Estimates, from a fitted model

Columns: ML-estimated band gap [eV]; ML-estimated Young's modulus [GPa]; ML-estimated formation energy [eV/atom]
Cd4Co0.0015GeZn0.0035S6: 2.51 51 -0.68
Sr2InSbTe5: 1.18 42 -1.0
CdCl (F-43m): 3.37 23 -1.0
Hg0.29Zn0.71Se: 1.38 63 -0.66
In0.63Ga0.3As0.37P0.7: 1.40 90 -0.37
FePb2I7: 2.17 18 -0.49
NbCu2.82Ni0.18Se4: 2.00 55 -0.56
VFe2Se4: 0.33 51 -0.55
EuInSn1.5Ge0.5Se6 (Pmc21): 1.45 42 -0.9
SmBr2.76Cl0.24: 4.37 34 -2.3
BaCu1.4Ag0.6GeS4: 2.48 68 -1.0
Gd3Ti2Al9S22: 1.68 80 -1.6
Rh0.9Ni0.1SbO4: 1.94 230 -1.4
La2O0.9Se2.1: 2.36 80 -2.8
Hg(NH3)2Cl2: 3.95 24 -0.49
Re0.02Zr0.98Cl4: 2.98 19 -2.0